Task: estimate the ML model of a dielectric-dependent hybrid with spin–orbit coupling result for β-Al0.75In0.5Ga0.75O3/β-Ga2O3 on β-In0.25Ga1.75O3(010) (remark: this method failed a lab check).
Answer: hole barrier from the first layer into the second 0.00 eV

Task: estimate the ML-r2SCAN+U and HSE06 result for orthorhombic CoSnCa2O5 (space group Cmc21).
Answer: static permittivity 15.7

Q: What does ML-r²SCAN give for rhombohedral YAc3O6 (space group R-3)?
A: The electronic permittivity by r2SCAN is 3.80.

Q: What does ML-r2SCAN+rVV10 give for HfGeO4(001) deposited on HfSiO4(100) (remark: this method failed a lab check)?
A: The work of separation is 1.82 J/m².